These calculated values have been blurred a little, so none is exact

## β-gallium oxide, iron–zirconium complex (FeGa–ZrGa)
approximate HSE06 results
binding energy (Fe_Ga⁰ + Zr_Ga⁺ ⇌ (Fe_Ga–Zr_Ga)⁺, energy released on pairing): 0.25 eV

## sphalerite zinc telluride, phosphorus–vacancy complex (PTe–VZn)
approximate HSE06 results
remark: the host may rearrange around P_Te–v_Zn(+1); P_Te–v_Zn can rearrange into a lower defect
binding energy (P_Te⁻ + V_Zn⁰ + 2 h⁺ ⇌ (P_Te–V_Zn)⁺, energy released on pairing): 1.32 eV

## alpha-alumina, magnesium–nitrogen complex (MgAl–NO)
approximate HSE06 results
binding energy (Mg_Al⁻ + N_O⁰ ⇌ (Mg_Al–N_O)⁻, energy released on pairing): 0.12 eV

## o-hafnium oxide (No. 29), lanthanum–silicon complex (LaHf–SiHf)
approximate HSE06 results
binding energy (neutral pair from neutral constituents, energy released on pairing): 1.18 eV

## zinc-blende gallium antimonide, hydrogen–hydrogen complex (Hᵢ–Hᵢ)
approximate HSE06 results
remark: the host may rearrange around H_i(-1)
binding energy (n-type limit, E_F = E_c, energy released on pairing): 1.35 eV

## c-silicon, gallium–carbon complex (Ga_Si–Cᵢ)
approximate HSE06 results
binding energy (Ga_Si⁻ + Cᵢ⁺ ⇌ (Ga_Si–Cᵢ)⁰, energy released on pairing): 0.92 eV

## cubic gallium arsenide, carbon–silicon complex (CAs–SiAs)
approximate HSE06 results
binding energy (neutral pair from neutral constituents, energy released on pairing): -0.24 eV

## 2H-molybdenum disulfide (No. 194), tungsten–hydrogen complex (W_Mo–Hᵢ)
approximate HSE06 results
binding energy (W_Mo⁰ + Hᵢ⁺ ⇌ (W_Mo–Hᵢ)⁺, energy released on pairing): -0.46 eV

## wurtzite gallium nitride, hydrogen–nitrogen complex (Hᵢ–Nᵢ)
approximate HSE06 results
binding energy (p-type limit, E_F = E_v, energy released on pairing): -0.76 eV

## 4H-silicon carbide, chlorine–gallium complex (ClC–GaSi)
approximate HSE06 results
binding energy (Cl_C⁺ + Ga_Si⁻ ⇌ (Cl_C–Ga_Si)⁰, energy released on pairing): 1.46 eV

## wurtzite AlN (P63mc), Ca on Al's site next to Sc on Al's site
approximate HSE06 results
binding energy (E_F = E_v + E_g/2, energy released on pairing): -0.35 eV

## monoclinic zirconia, strontium–yttrium complex (SrZr–YZr)
approximate HSE06 results
binding energy (Sr_Zr²⁻ + Y_Zr⁻ ⇌ (Sr_Zr–Y_Zr)³⁻, energy released on pairing): -0.47 eV

## beta-silicon nitride, phosphorus–titanium complex (PSi–TiSi)
approximate HSE06 results
binding energy (neutral pair from neutral constituents, energy released on pairing): 2.21 eV

## HfZrO₄ (HZO) (No. 7), tungsten–vacancy complex (WHf–VO), compositionally ordered alloy
approximate HSE06 results
remark: some electrons of W_Hf–v_O(-4) may be the host's own; some electrons of W_Hf(-6) may be the host's own; W_Hf(-6) may not be converged; the host may rearrange around W_Hf(-6)
binding energy (n-type limit, E_F = E_c, energy released on pairing): 1.21 eV

## InGaZnO4 (P2/m), Al on Ga's site next to a vacancy of Zn, an ordered alloy
approximate HSE06 results
remark: the host may rearrange around Al_Ga–v_Zn(+1); a lower state of Al_Ga–v_Zn(+1) may be missing; Al_Ga–v_Zn can rearrange into a lower defect; the host may rearrange around v_Zn(+1); a lower state of v_Zn(+1) may be missing
binding energy (Al_Ga⁰ + V_Zn⁺ ⇌ (Al_Ga–V_Zn)⁺, energy released on pairing): -0.03 eV

## tetragonal SrTiO3 (I4/mcm), Sc on Ti's site next to a vacancy of Sr
approximate HSE06 results
remark: sensitive to the host's soft mode; the perfect host can distort, which the reference lacks
binding energy (Sc_Ti⁻ + V_Sr²⁻ ⇌ (Sc_Ti–V_Sr)³⁻, energy released on pairing): -0.08 eV

## alpha-quartz silica, magnesium–copper complex (Mg_Si–Cuᵢ)
approximate HSE06 results
remark: the host may rearrange around Mg_Si–Cu_i(-3); Mg_Si–Cu_i(-3) may not be converged; Mg_Si–Cu_i can rearrange into a lower defect; the host may rearrange around Cu_i(-1)
binding energy (Mg_Si²⁻ + Cuᵢ⁻ ⇌ (Mg_Si–Cuᵢ)³⁻, energy released on pairing): 0.08 eV

## wurtzite ZnO (P63mc), In on Zn's site next to Li on Zn's site
approximate HSE06 results
remark: a level of Li_Zn(0) may be missing; Li_Zn probably holds its hole too weakly here
binding energy (p-type limit, E_F = E_v, energy released on pairing): 0.26 eV

## rutile germanium dioxide (No. 136), nitrogen–nitrogen complex (NO–NO)
approximate HSE06 results
binding energy (N_O⁻ + N_O⁻ ⇌ (N_O–N_O)²⁻, energy released on pairing): -0.35 eV

## ZB indium phosphide, silicon–vacancy complex (SiIn–VIn)
approximate HSE06 results
remark: Si_In–v_In can rearrange into a lower defect; v_In can rearrange into a lower defect
binding energy (Si_In⁺ + V_In²⁻ ⇌ (Si_In–V_In)⁻, energy released on pairing): 1.02 eV

## zinc-blende SiGe, arsenic–arsenic complex (AsSi–AsSi), compositionally ordered alloy
approximate HSE06 results
remark: As_Si–As_Si(+2) can rearrange into a lower defect; As_Si–As_Si can rearrange into a lower defect
binding energy (As_Si⁺ + As_Si⁺ ⇌ (As_Si–As_Si)²⁺, energy released on pairing): -0.26 eV

## cubic boron nitride, vacancy–hydrogen complex (V_N–Hᵢ)
approximate HSE06 results
remark: v_N–H_i(-1) can rearrange into a lower defect; v_N–H_i can rearrange into a lower defect; v_N can rearrange into a lower defect
binding energy (V_N⁰ + Hᵢ⁻ ⇌ (V_N–Hᵢ)⁻, energy released on pairing): 4.45 eV

## rutile SnO2 (P42/mnm), Al on Sn's site next to Sb on Sn's site
approximate HSE06 results
binding energy (n-type limit, E_F = E_c, energy released on pairing): 0.47 eV

## rhombohedral perovskite lanthanum aluminate, hafnium–vacancy complex (HfAl–VLa)
approximate HSE06 results
binding energy (n-type limit, E_F = E_c, energy released on pairing): 1.03 eV

## zinc-blende ZnS (F-43m), Ag on Zn's site next to Cl on S's site
approximate HSE06 results
binding energy (E_F = E_v + E_g/2, energy released on pairing): 0.92 eV